Estimates, from a fitted model

ML-estimated bandgap [eV]
europium molybdenum oxide Eu2MoO6 | 3.16
CdAg2(OS3)2 | 2.36
WS0.1Se1.9 | 1.63
Ag2SrSi0.9Ge0.1S4 | 2.10
HgAsS3 | 2.20
BiOBr0.51I0.49 | 1.85
CsMgSb0.1Bi0.9 | 0.18
Nb3P2S8 | 1.16
Sr4Dy2Sb2P2O15 | 3.84
K3Yb3Sn2Se8S2 | 1.46
potassium tin mercury selenide K2Sn3HgSe8 | 1.90
Na3Zn(AlO2)5 | 5.08
CdSiAg2Te4 (I-4, #82) | 1.43
NaTbTe1.6S0.4 | 2.12
cesium selenide Cs2Se | 3.26
aluminum zinc silver telluride AlZn2AgTe4 | 1.99